Learned estimates of DFT results (not calculations):

With ML-HSE06 + SOC, we obtain for the Ga0.6875In0.3125As/Hg0.5Mg0.5S0.25Te0.75 interface, strained to ZnTe (001) an estimated bandgap of In0.3125Ga0.6875As of 0.283 eV.